{"compound": "BaMgGe2BN5", "space_group": "I-4", "method": "ML-r²SCAN", "hole mass [m_e]": 2.07}
{"compound": "Gd2Ni3PdO8", "space_group": "Cc", "method": "ML-r2SCAN+U", "hole mass [m_e]": 3.6}
{"compound": "Ba₃Sb₂P₄", "space_group": "Cc, #9", "method": "ML-r²SCAN", "hole mass [m_e]": 1.32}
{"compound": "Zr₂Ru₃OsSi₂", "space_group": "Pnma, #62", "method": "ML-r²SCAN", "hole mass [m_e]": 0.68}
{"compound": "CsTlHfF₆", "space_group": "P312, #149", "method": "ML-r²SCAN", "hole mass [m_e]": 7.2}
{"compound": "H₂FeScN₄", "space_group": "P3̄m1, #164", "method": "ML-r2SCAN+U", "hole mass [m_e]": 2.20}
{"compound": "SrSi7N10", "space_group": "Pc", "method": "ML-r²SCAN", "hole mass [m_e]": 3.08}
{"compound": "Si₁₂H₁₅FN₂O₅", "space_group": "P1̄, #2", "method": "ML-r2SCAN+rVV10", "hole mass [m_e]": 5.3}
{"compound": "(H₃O)UO₂(HSeO₃)(SeO₄)", "space_group": "P2₁/c, #14", "method": "ML-r2SCAN+rVV10", "hole mass [m_e]": 9.1}
{"compound": "K₁₀Po₃Te₂Se₆S₄", "space_group": "P3m1, #156", "method": "ML-r2SCAN+rVV10", "hole mass [m_e]": 2.21}
{"compound": "Ru₁₆Ge₇Si₉", "space_group": "R3, #146", "method": "ML-r²SCAN", "hole mass [m_e]": 0.79}
{"compound": "LiTl2AgS4", "space_group": "I-4", "method": "ML-r2SCAN+rVV10", "hole mass [m_e]": 1.01}
{"compound": "SrLa₂O₄", "space_group": "Fd3̄m, #227", "method": "ML-r2SCAN+rVV10, averaged at 300 K", "mean hole mass [mₑ]": 2.95}
{"compound": "CsTa₃O₆(SeO₃)₂", "space_group": "P3̄m1, #164", "method": "ML-r²SCAN", "hole mass [m_e]": 3.8}
{"compound": "Sr₃Be₂(HPO₄)₂(PO₄)₂·4H₂O", "space_group": "P1̄, #2", "method": "ML-r²SCAN", "hole mass [m_e]": 18.0}
{"compound": "CsK₇LiSnBr₁₁", "space_group": "P4mm, #99", "method": "ML-r2SCAN+rVV10", "hole mass [m_e]": 2.87}